Rough figures, taken from calculations and perturbed at random.

Note on the Ge-for-Al or Ge-for-Ga substitution at the heterointerface of Al0.25Ga0.75As on (001)-oriented GaAs (1.56×10¹⁴ per cm²): segregation energy from bulk GaAs with approximate r2SCAN is about 0.04 eV.
For Pt_i migration in β-Ga2O3 (neutral charge state), we find the approximate r2SCAN upper limit of the migration energy within the (2 0 -1) plane to be about 2.24 eV.
The value we adopt for the approximate r2SCAN charge-state transition level (0/−) referenced to the VBM of Li on Zn's site next to Zn on Ga's site in InGaZnO4 (P2/m, an ordered alloy) is -0.29 eV.
In the approximate HSE06+SOC description of GaAs/In0.375Al0.625P on GaAs(001), the band offset CBM(second layer) − CBM(first layer) is about 0.2 eV.
The approximate r2SCAN data give the E_mig for 3D diffusion for Cl_i migration in zincblende GaSb (1- charge state) as about 1.37 eV.
